Estimates, from a fitted model

# ML-estimated enthalpy of formation [eV/atom]; ML-estimated highest zone-centre phonon frequency [meV]; ML-estimated bulk modulus [GPa]; ML-estimated thermal conductivity κ [W/(m K)]
Nd3AsO7: -3.2 98.9 130 1.69
RbTa₄N₇: -1.1 111 150 5.6
TbCeO3: -3.9 64.9 141 2.78
KMn₂F₆: -3.0 61.5 59 2.80
SrS2O7: -2.1 161 28.9 1.66
YAgS₂: -1.6 36.9 61 1.17
SmO2: -3.3 87.5 167 4.98
Cs3Ru2AuCl12: -1.3 50.0 13.8 0.61